ML-DFT-r2SCAN gives glassy Si₃₉Te₃₅Se₂₆ (remark: a learned potential made the glass) a static dielectric constant of 8.4. ML-DFT-PBEsol predicts that NaLiHfO3 (C2/c) has an electronic permittivity of 3.65. an ML model of the study of adsorption in HSE06 (starting from r2SCAN+rVV10's structures) predicts that the (0001) surface of Ga2SeS (P3m1) has an adsorption energy of O by HSE06 of 2.69 eV. an ML model of a dielectric-dependent hybrid+SOC gives β-Al₀.₅In₀.₅GaO₃/β-Al₁.₂₅In₀.₅Ga₀.₂₅O₃, coherently strained to (001)-oriented β-Al₀.₅Ga₁.₅O₃ (remark: this method failed a lab check) an electron barrier from the first layer into the second of 0.49 eV. ML-DFT-r2SCAN gives the (010) facet of SrNb₂O₆ (strontium niobium oxide) (Pmc2₁) an ionization energy of 6.51 eV. ML-HSE06+SOC gives Hg₀.₆₈₇₅Cd₀.₃₁₂₅Te/CdS₀.₁₈₇₅Te₀.₈₁₂₅, coherently strained to (001)-oriented CdS₀.₁₈₇₅Te₀.₈₁₂₅ (remark: this method failed a lab check) an electron barrier from the first layer into the second of 0.62 eV. ML-DFT-HSE06 gives Mg4Te3Se (I-42m) an estimated band gap of 3.18 eV. ML-r2SCAN+rVV10 with HSE06 band edges gives R-3m KErS2(0001) on I4/mmm Ba2ZrS4(001) (remark: 4f levels left out) a valence offset (film less substrate) of 1.29 eV. an ML model of a dielectric-dependent hybrid+SOC gives SrSn₀.₂₅Ti₀.₇₅O₃/AgNb₀.₂₅Sb₀.₇₅O₃, coherently strained to (001)-oriented GdScO₃ (remark: this method failed a lab check) an electron barrier from the first layer into the second of -1.14 eV. ML-DFT-HSE06 gives the (010) facet of Li₂NiSnO₄ (lithium nickel tin oxide) (Pmn2₁) (from the bulk band edges) an ionization energy of 6.39 eV. ML-DFT-r2SCAN predicts that Sc₂Pd₃In₅ intermetallic (Cmc2₁) has a shear modulus of 28.8 GPa. ML-DFT-r2SCAN gives the (010) facet of Au₈GeS₆ (Pna2₁) a surface energy of 0.29 J/m2.